Learned estimates of DFT results.

When Bi₆ZnO₂₀P₄ (P1) is calculated with ML-r²SCAN, the minimum lattice thermal conductivity κ_min is 0.821 W m-1 K-1.
When ordered Ba₀.₅Ca₁.₅Mo (P4mm) is calculated with ML-r²SCAN, the Pugh's ductility index (B/G) is 1.78.
We ran ML-r²SCAN on TiNiTe₂ (P3̄m1) and found that its imaginary part of the interband dielectric function at 1.25 eV is 21.5.
We ran ML-r²SCAN on BaSe₆Ga₁₂ (R3̄m) and found that its imaginary part of the interband dielectric function at 1.5 eV is 19.8.
We ran ML-r²SCAN on Ca₂OSe (P4₂/mnm) (T = 300 K) and found that its wave-like tunneling share of κL in percent is 3.3.
We ran ML-r²SCAN shifted to the HSE06 gap on SnCrS₂ (P1) and found that its ideal solar cell efficiency for a 0.5 μm thick absorber with direct absorption only is 22.0 %.
When Zn2Co3Si (P63/mmc) is calculated with ML-r²SCAN, the Debye temp. is 442 K.
We ran ML-r²SCAN+rVV10 on a C2/m CuAl (001)/P4₂/mnm IrO₂ (110) stack, lattice match 2 and found that its contact potential difference is -1.82 eV.
We ran ML-r²SCAN+rVV10 on amorphous Si47N31P13H9 at 2.865 g/cm³ (remark: a learned potential made the glass; the potential biases the coordination) and found that its mean number of nearest neighbours is 3.6.
When C₆H₁₃YO₄ (P2/c) is calculated with ML-r²SCAN+rVV10 shifted to the HSE06 gap, the long-wavelength refractive index is 1.61.
We ran ML-r²SCAN on Hf₂Si₄NiRuAu₂ (P4/nmm) and found that its volume-normalised absorption cross-section of a small spherical particle in water over 400–700 nm is 12.6 μm²/μm³.
We ran ML-r²SCAN on Cs3GeTe3Pb3S3 (Cc) and found that its electronic band gap at the r2SCAN level without SOC is 0.93 eV.
We ran ML-r²SCAN with spin–orbit coupling on TcTlBr₆ (C2/m) and found that its magnitude of the valence-band spin splitting is 0.00 meV.
We ran ML-r²SCAN on Rh₄MoSc₃Li₁₆ (P4̄) and found that its spectral reflectance R(λ) at 633 nm is 61.4 %.
We ran ML-r²SCAN on the (110) surface of Sr2Nb2O7 (Cmc21) and found that its half the trace of the surface stress tensor (tensile positive) is 0.56 N/m.
When Co2RhIr3 (R-3m) is calculated with ML-r²SCAN, the Debye temp. is 444 K.